Machine-learning estimates, not calculations

4H-SiC, Cd_C with a neighbouring V_C carrying total charge +2
functional: estimated r2SCAN
rate-limiting migration barrier: 4.06 eV

ZrO2 (space group P21/c), Ca_Zr–V_Zr complex in the -6 charge state, monoclinic
functional: estimated HSE06
migration barrier: 2.5 eV